Machine-learning estimates (not simulated directly).

GaP (#186), nitrogen at the phosphorus position (N_P) / ML-r2SCAN with HSE06 band edges (remark: further charges may be stable) / (1+/0) donor level above the valence band: 0.01 eV
Ba6ThZnCd7O16 (#156), chlorine at the oxygen position (Cl_O) / ML-DFT-HSE06 (remark: further charges may be stable) / (1+/0) donor level above the valence band: 2.72 eV
Ta2O5 (#15), interstitial oxygen (O_i) / ML-DD-RSH-CAM (remark: further charges may be stable) / (1+/0) donor level above the valence band: 2.37 eV
MgSe2O5 (#60), tellurium at the oxygen position (Te_O) / ML-r2SCAN with HSE06 band edges (remark: further charges may be stable) / (1+/0) donor level above the valence band: 1.72 eV
Al6Mo2Se4O21 (Cmc21), Se on Al's site / ML-DFT-HSE06 (remark: further charges may be stable) / (1+/0) donor level above the valence band: 2.14 eV
Bi2ZrO4Se (#123), chlorine at the oxygen position (Cl_O) / ML-r2SCAN with HSE06 band edges (remark: further charges may be stable) / (1+/0) donor level above the valence band: 1.41 eV
Mg3Sb2 (#164), hydrogen in an interstitial position (H_i) / ML-DFT-HSE06 (remark: further charges may be stable) / (1+/0) donor level above the valence band: 0.34 eV
GaIn4P5 (Imm2), P on Ga's site / ML-DFT-HSE06 (remark: further charges may be stable) / (1+/0) donor level above the valence band: 1.02 eV
Na4MgWO6 (#12), oxygen vacancy defect (Vac_O) / ML-r2SCAN with HSE06 band edges (remark: further charges may be stable) / (1+/0) donor level above the valence band: 4.05 eV
C16H16N4OS (#2), interstitial oxygen (O_i) / ML-r2SCAN with HSE06 band edges (remark: further charges may be stable) / (1+/0) donor level above the valence band: 0.40 eV
Cu2CdGeTe2Se2 (#42), fluorine at the selenium position (F_Se) / ML-DFT-HSE06 (remark: further charges may be stable) / (1+/0) donor level above the valence band: 0.61 eV
Mg4Al11Ge4N19 (#8), bismuth at the magnesium position (Bi_Mg) / ML-DFT-HSE06 (remark: further charges may be stable) / (1+/0) donor level above the valence band: 3.58 eV
Ba2GaGeN (#11), sulfur at the nitrogen position (S_N) / ML-DFT-HSE06 (remark: further charges may be stable) / (1+/0) donor level above the valence band: 0.35 eV
Ca2SiO4 (#62), fluorine at the oxygen position (F_O) / ML-r2SCAN with HSE06 band edges (remark: further charges may be stable) / (1+/0) donor level above the valence band: 5.03 eV
C5H10ClN3 (#14), carbon vacancy defect (Vac_C) / ML-DFT-HSE06 (remark: further charges may be stable) / (1+/0) donor level above the valence band: 0.64 eV
In2O(SbO4) (#2), lithium in an interstitial position (Li_i) / ML-DFT-HSE06 (remark: further charges may be stable) / (1+/0) donor level above the valence band: 2.17 eV
ZnWO4 (P2/c), Al on Zn's site / ML-r2SCAN with HSE06 band edges (remark: further charges may be stable) / (1+/0) donor level above the valence band: 3.96 eV
La4Zr3O12 (#1), fluorine at the oxygen position (F_O) / ML-DFT-HSE06 (remark: further charges may be stable) / (1+/0) donor level above the valence band: 4.70 eV
YAsO4 (#141), fluorine at the oxygen position (F_O) / ML-DFT-HSE06 (remark: further charges may be stable) / (1+/0) donor level above the valence band: 3.57 eV
Ca3Sn2Sb4 (#14), antimony vacancy defect (Vac_Sb) / ML-r2SCAN with HSE06 band edges (remark: further charges may be stable) / (1+/0) donor level above the valence band: 0.65 eV
CaLa2ZrSe6 (#12), lanthanum antisite on the selenium site (La_Se) / ML-r2SCAN+rVV10 with HSE06 band edges (remark: further charges may be stable) / (1+/0) donor level above the valence band: 1.73 eV
orthorhombic inverse perovskite Ca3GeO (#62), germanium vacancy defect (Vac_Ge) / ML-DD-RSH-CAM (remark: further charges may be stable) / (1+/0) donor level above the valence band: 0.58 eV
Ba2Mg(BO3)2 (#166), phosphorus at the oxygen position (P_O) / ML-r2SCAN with HSE06 band edges (remark: further charges may be stable) / (1+/0) donor level above the valence band: 2.06 eV
Cu2ZnGeSe4 (#121), hydrogen in an interstitial position (H_i) / ML-r2SCAN with HSE06 band edges (remark: further charges may be stable) / (1+/0) donor level above the valence band: 0.76 eV
ScTaO4 (C2/c), Cl on O's site / ML-r2SCAN with HSE06 band edges (remark: further charges may be stable) / (1+/0) donor level above the valence band: 4.39 eV
CdAl2GeAs4 (I-42m), Al on Cd's site / ML-r2SCAN+rVV10 with HSE06 band edges (remark: further charges may be stable) / (1+/0) donor level above the valence band: 1.64 eV
MgSiP2 (I-42d), Al on Mg's site / ML-r2SCAN with HSE06 band edges (remark: further charges may be stable) / (1+/0) donor level above the valence band: 1.95 eV
Zn2AlO2N (#36), titanium at the aluminum position (Ti_Al) / ML-DD-RSH-CAM (remark: further charges may be stable) / (1+/0) donor level above the valence band: 3.94 eV
α-BaHf(PO4)2, tin at the hafnium position (Sn_Hf) / ML-r2SCAN with HSE06 band edges (remark: further charges may be stable) / (1+/0) donor level above the valence band: 1.07 eV
KPdZrF7 (#52), fluorine vacancy defect (Vac_F) / ML-r2SCAN with HSE06 band edges (remark: further charges may be stable) / (1+/0) donor level above the valence band: 2.53 eV
BaCaSi (#62), interstitial barium (Ba_i) / ML-DFT-HSE06 (remark: further charges may be stable) / (1+/0) donor level above the valence band: 0.63 eV
NbRuSb (F-43m), interstitial H / ML-r2SCAN with HSE06 band edges (remark: further charges may be stable) / (1+/0) donor level above the valence band: 1.00 eV